Estimated by a model fitted to DFT

* TiAlN2(001) (P4/mmm) [rock salt (100)]/TlInTe2(110) (I4/mcm): ML-predicted r2SCAN+rVV10 (remark: this method failed a lab check: work of separation) interfacial work of separation 1.47 J/m²
* CdO(100) (Fm-3m)/FeP2(101) (Pnnm): ML-predicted r2SCAN+rVV10 interfacial work of separation 1.67 J/m²
* K(110) (Im-3m)/ScVO4(101) (I41/amd): ML-predicted r2SCAN+rVV10 (remark: this method failed a lab check: work of separation) interfacial work of separation 1.11 J/m²
* Ca(111) on YF3(111) (β-YF3 structure): ML-predicted r2SCAN+rVV10 (remark: this method failed a lab check: a work of adhesion's change between two substrates) interfacial work of separation 0.93 J/m²
* NaRhO2(10-14) (R-3m)/Sr2TiO4(001) (I4/mmm): ML-predicted r2SCAN+rVV10 interfacial work of separation 0.96 J/m²
* I4/m Zr5Te4(100) on Cmm2 V2MoO8(010): ML-predicted r2SCAN+rVV10 (remark: this method failed a lab check: work of separation) interfacial work of separation 1.2 J/m²
* Fm-3m HfN(100) on P21/c TaON(100): ML-predicted r2SCAN+rVV10 (remark: this method failed a lab check: work of separation) interfacial work of separation 2.48 J/m²
* Ti2Se(100) (Pnnm)/Zn(0001) (P63/mmc): ML-predicted r2SCAN+rVV10 interfacial work of separation 2.32 J/m²
* R-3m MoB2(10-14) on Ibam SiSe2(100): ML-predicted r2SCAN+rVV10 (remark: this method failed a lab check: work of separation) interfacial work of separation 0.6 J/m²
* Ta(110) on scheelite-type CaWO4(112): ML-predicted r2SCAN+rVV10 (remark: this method failed a lab check: a work of adhesion's change between two substrates) interfacial work of separation 1.8 J/m²
* HoS(100) (Fm-3m)/Co2MnSi(110) (Fm-3m): ML-predicted r2SCAN+rVV10 interfacial work of separation 1.94 J/m²
* Ni2Ge(100) (Pnma)/RbSmO2(10-14) (R-3m): ML-predicted r2SCAN+rVV10 (remark: this method failed a lab check: work of separation) interfacial work of separation 1.25 J/m²
* R-3m KErS2(10-14) on C2/m SrBi2O4(100): ML-predicted r2SCAN+rVV10 interfacial work of separation 0.36 J/m²
* Pm-3m Cu3Au(100) on I41/amd Mo2N(001): ML-predicted r2SCAN+rVV10 interfacial work of separation 3.1 J/m²
* NbSe2(0001) (P63/mmc)/NaBr(100) (Fm-3m): ML-predicted r2SCAN+rVV10 (remark: this method failed a lab check: work of separation) interfacial work of separation 0.25 J/m²
* V2B3(010) (Cmcm)/CaTi2O4(001) (Cmcm): ML-predicted r2SCAN+rVV10 interfacial work of separation 3.06 J/m²
* Zr3AlN(021) (Cmcm)/CoGa(110) (Pm-3m): ML-predicted r2SCAN+rVV10 interfacial work of separation 3.62 J/m²
* Ru(10-11) (P63/mmc)/TcP3(100) (Pnma): ML-predicted r2SCAN+rVV10 (remark: this method failed a lab check: work of separation) interfacial work of separation 3.71 J/m²
* MnSb(10-10) (P63/mmc)/MoC(11-20) (P-6m2): ML-predicted r2SCAN+rVV10 interfacial work of separation 2.44 J/m²
* Im-3m W(110) on Fm-3m RbBr(110): ML-predicted r2SCAN+rVV10 (remark: this method failed a lab check: work of separation) interfacial work of separation 0.47 J/m²
* P6/mmm YB2(10-11) on P-3m1 SnS2(0001): ML-predicted r2SCAN+rVV10 (remark: this method failed a lab check: work of separation) interfacial work of separation 2.23 J/m²
* K2SiF6(110) (Fm-3m)/Mg2GeO4(110) (Fd-3m): ML-predicted r2SCAN+rVV10 interfacial work of separation 1.26 J/m²
* SrZn2P2(0001) (P-3m1)/InP(111)B (F-43m): ML-predicted r2SCAN+rVV10 interfacial work of separation 1.2 J/m²
* CuInSe2(101) (I-42d)/AlO2H(100) (Pnma): ML-predicted r2SCAN+rVV10 interfacial work of separation 0.24 J/m²